# Learned estimates of DFT results for known or invented materials (not first-principles results)

Rh2LaZn(112) surface (space group I4/mmm) by an ML model of the study of adsorption in HSE06+D4 (starting from r²SCAN's structures) → HSE06-D4 adsorption energy of OH -1.09 eV
LaTi3O4(201) surface (space group Cmmm) by ML-r2SCAN → sulfur adsorption energy calculated with the r²SCAN functional -3.06 eV
AgGePTe(31-2) surface (space group C2/m) by ML-RPBE → E_ads(H) from RPBE -0.21 eV
PbCoSb2(100) surface (space group P21) by an ML model of the study of adsorption in HSE06 (starting from r²SCAN's structures) → DFT-HSE06 adsorption energy of atomic sulfur -0.23 eV
FeTa7(114) surface (space group I4/mmm) by an ML model of the study of adsorption in HSE06 (starting from r²SCAN's structures) → HSE06 adsorption energy of CH3 -0.29 eV
Y4Au5Al(100) surface (space group P-1) by ML-r2SCAN → CO adsorption energy using the regularized-restored SCAN (r²SCAN) functional -1.44 eV
Sb4Ni3(21-31) surface (space group R-3c) by ML-RPBE → E_ads(H) from RPBE 0.20 eV
Pt2AuB2 (space group I4/mmm), (112) surface by ML-r2SCAN → fluorine adsorption energy calculated with the r²SCAN functional -1.25 eV
TbCo3Sn(001) surface (space group Cmcm) by ML-RPBE → RPBE adsorption energy of CO -1.77 eV
LuZr2TiRu4 (space group R-3m), (20-25) surface by an ML model of the study of adsorption in HSE06+D4 (starting from r²SCAN's structures) → adsorption energy of oxygen from HSE06 with the D4 dispersion correction -2.14 eV
CaZrMg2As2(10-14) surface (space group P63/mmc) by an ML model of the study of adsorption in HSE06+D4 (starting from r²SCAN+rVV10's structures) → HSE06-D4 adsorption energy of CO -1.99 eV
CdAsP(011) surface (space group I212121) by ML-RPBE → E_ads(H) from RPBE 0.09 eV
Co3Ni3C(10-12) surface (space group P-3m1) by ML-RPBE → E_ads(C) from RPBE 1.59 eV
La12SiO20(110) surface (space group I23) by an ML model of the study of adsorption in HSE06+D4 (starting from r²SCAN's structures) → adsorption energy of hydrogen from HSE06 with the D4 dispersion correction 0.04 eV
Nd3CuPbTe7 (space group P63), (10-10) surface by ML-RPBE → E_ads(N) from RPBE 1.28 eV
AlSi(10-14) surface (space group R-3m) by ML-BEEF-vdW, on RPBE's structures → BEEF-vdW oxygen adsorption energy E_ads -1.57 eV
Mn2ZnSiSe3S(001) surface (space group Pnma) by ML-RPBE → RPBE adsorption energy of OH 0.34 eV
Rb4Ir4Pt4Ge3AlAs4 (space group C2), (101) surface by ML-r2SCAN → CO adsorption energy using the regularized-restored SCAN (r²SCAN) functional -1.98 eV
ScAl(100) surface (space group Pm-3m) by an ML model of the study of adsorption in HSE06 (starting from r²SCAN's structures) → DFT-HSE06 adsorption energy of atomic hydrogen -0.89 eV
Zn7Al(001) surface (space group I4/mmm) by ML-RPBE → E_ads(N) from RPBE 0.96 eV
Al6CP2(11-21) surface (space group P-31m) by ML-r2SCAN → hydrogen adsorption energy calculated with the r²SCAN functional -0.54 eV
GeAg2SnTe4(010) surface (space group I222) by an ML model of the study of adsorption in HSE06 (starting from r²SCAN's structures) → HSE06 adsorption energy of CO -0.14 eV
LiAsSe (space group Pnma), (101) surface by ML-r2SCAN → chlorine adsorption energy calculated with the r²SCAN functional -0.60 eV
MgPdH3(010) surface (space group Cmcm) by ML-r2SCAN → NH3 adsorption energy using the regularized-restored SCAN (r²SCAN) functional -0.67 eV
Sr3Ta2O6(112) surface (space group I4/mmm) by ML-r2SCAN → fluorine adsorption energy calculated with the r²SCAN functional -3.35 eV
CaPt2Al5 (space group Immm), (103) surface by an ML model of the study of adsorption in HSE06 (starting from r²SCAN+rVV10's structures) → DFT-HSE06 adsorption energy of atomic hydrogen -0.43 eV
Zr5Al3N(10-10) surface (space group P63/mcm) by an ML model of the study of adsorption in HSE06 (starting from r²SCAN's structures) → DFT-HSE06 adsorption energy of atomic carbon 1.79 eV
ScAs (space group Cmcm), (110) surface by an ML model of the study of adsorption in HSE06 (starting from r²SCAN's structures) → DFT-HSE06 adsorption energy of atomic hydrogen 0.07 eV
Mg3In3H4Ir3Rh5 (space group P1), (01-1) surface by ML-r2SCAN → COOH adsorption energy using the regularized-restored SCAN (r²SCAN) functional -1.88 eV
Cu8Rh(116) surface (space group I4/mmm) by ML-RPBE → E_ads(S) from RPBE -1.31 eV
YMgRu(21-31) surface (space group P-62m) by an ML model of the study of adsorption in HSE06 (starting from r²SCAN's structures) → DFT-HSE06 adsorption energy of atomic nitrogen -1.55 eV
OMg6Ga4 (space group P-6m2), (10-10) surface by an ML model of the study of adsorption in HSE06+D4 (starting from r²SCAN's structures) → adsorption energy of oxygen from HSE06 with the D4 dispersion correction -1.46 eV